Machine-learning estimates, not calculations

formula; symmetry; system; method; remark; (0/+1) CTL above the VBM [eV]
monoclinic HfO2; P2_1/c; W replacing Hf adjacent to Cu at an interstitial site (W_Hf–Cu_i); surrogate HSE06 hybrid DFT; shallow levels aren't counted; 4.42